At the ML model of a learned potential level, non-crystalline Ge<sub>0.86</sub>Y<sub>0.14</sub>O<sub>1.93</sub> shows a mass density (ρ) of 3.6 g cm⁻³.

According to an ML model of a learned potential, non-crystalline Si<sub>0.82</sub>Mg<sub>0.18</sub>O<sub>1.82</sub> has a mass density (ρ) of 2.3 g cm⁻³.

At the ML model of a learned potential level, non-crystalline Al<sub>0.64</sub>La<sub>0.23</sub>Si<sub>0.13</sub>O<sub>1.565</sub> shows a mass density (ρ) of 3.8 g cm⁻³.

At the ML model of a learned potential level, non-crystalline Si<sub>0.44</sub>Sr<sub>0.32</sub>Al<sub>0.24</sub>O<sub>1.56</sub> shows a mass density (ρ) of 3.2 g cm⁻³.

According to an ML model of a learned potential, non-crystalline Ge<sub>0.4</sub>Si<sub>0.06</sub>Se<sub>0.54</sub> has a mass density (ρ) of 4.4 g cm⁻³.

According to an ML model of a learned potential, non-crystalline Si<sub>0.58</sub>Mg<sub>0.21</sub>Al<sub>0.21</sub>O<sub>1.685</sub> has a mass density (ρ) of 2.4 g cm⁻³.

According to an ML model of a learned potential, amorphous Mg55Si45 oxide has a mass density (ρ) of 2.7 g cm⁻³.

According to an ML model of a learned potential, amorphous Si86Ta14 oxynitride with 20% N has a mass density (ρ) of 3.2 g cm⁻³.

According to an ML model of a learned potential, amorphous Si88Mg12 oxynitride with 33% N has a mass density (ρ) of 2.6 g cm⁻³.

According to an ML model of a learned potential, amorphous Ge46Sb24Te30 has a mass density (ρ) of 5.5 g cm⁻³.

At the ML model of a learned potential level, amorphous Si69La31 oxynitride with 34% N shows a mass density (ρ) of 4.0 g cm⁻³.

According to an ML model of a learned potential, non-crystalline Te<sub>0.77</sub>S<sub>0.23</sub> has a mass density (ρ) of 5.3 g cm⁻³.

At the ML model of a learned potential level, non-crystalline AlSiO<sub>x</sub>N<sub>y</sub> (Al:Si = 50:50, O:N = 66:34) shows a mass density (ρ) of 2.8 g cm⁻³.

At the ML model of a learned potential level, non-crystalline Ge<sub>0.14</sub>Sb<sub>0.06</sub>Te<sub>0.8</sub> shows a mass density (ρ) of 5.6 g cm⁻³.

According to an ML model of a learned potential, amorphous Mg53As47 oxynitride with 12% N has a mass density (ρ) of 3.6 g cm⁻³.

According to an ML model of a learned potential, non-crystalline Ge<sub>0.15</sub>Te<sub>0.48</sub>Se<sub>0.37</sub> has a mass density (ρ) of 4.9 g cm⁻³.

According to an ML model of a learned potential, non-crystalline SiTiO<sub>x</sub>N<sub>y</sub> (Si:Ti = 85:15, O:N = 78:22) has a mass density (ρ) of 2.6 g cm⁻³.

According to an ML model of a learned potential, non-crystalline Ge<sub>0.42</sub>Sb<sub>0.11</sub>Se<sub>0.47</sub> has a mass density (ρ) of 4.8 g cm⁻³.

At the ML model of a learned potential level, amorphous Si52Y34Ta14 oxynitride with 26% N shows a mass density (ρ) of 4.5 g cm⁻³.

At the ML model of a learned potential level, amorphous Sb76Ta18Y6 oxide shows a mass density (ρ) of 4.9 g cm⁻³.

According to an ML model of a learned potential, amorphous Ge39Sb20Te41 has a mass density (ρ) of 5.6 g cm⁻³.

At the ML model of a learned potential level, amorphous Si68Nb32 oxide shows a mass density (ρ) of 2.9 g cm⁻³.

According to an ML model of a learned potential, non-crystalline Ge<sub>0.39</sub>Si<sub>0.08</sub>Te<sub>0.39</sub>Se<sub>0.14</sub> has a mass density (ρ) of 4.9 g cm⁻³.

At the ML model of a learned potential level, non-crystalline As<sub>0.33</sub>S<sub>0.67</sub> shows a mass density (ρ) of 2.8 g cm⁻³.

At the ML model of a learned potential level, non-crystalline As<sub>0.34</sub>Sb<sub>0.16</sub>Te<sub>0.22</sub>Se<sub>0.28</sub> shows a mass density (ρ) of 5.0 g cm⁻³.

At the ML model of a learned potential level, non-crystalline Ga<sub>0.13</sub>Ge<sub>0.31</sub>S<sub>0.56</sub> shows a mass density (ρ) of 3.4 g cm⁻³.

At the ML model of a learned potential level, a-(SiO2)0.742(Y2O3)0.208(Al2O3)0.05 shows a mass density (ρ) of 3.3 g cm⁻³.

According to an ML model of a learned potential, non-crystalline SiTaO<sub>x</sub>N<sub>y</sub> (Si:Ta = 71:29, O:N = 60:40) has a mass density (ρ) of 4.3 g cm⁻³.

At the ML model of a learned potential level, amorphous Ge44As18Al8Se30 shows a mass density (ρ) of 4.6 g cm⁻³.

According to an ML model of a learned potential, non-crystalline Si<sub>0.22</sub>As<sub>0.21</sub>Te<sub>0.15</sub>S<sub>0.42</sub> has a mass density (ρ) of 2.8 g cm⁻³.

According to an ML model of a learned potential, non-crystalline Ga<sub>0.07</sub>As<sub>0.25</sub>Se<sub>0.68</sub> has a mass density (ρ) of 4.3 g cm⁻³.

At the ML model of a learned potential level, non-crystalline Si<sub>0.67</sub>Sc<sub>0.33</sub>O<sub>1.835</sub> shows a mass density (ρ) of 2.6 g cm⁻³.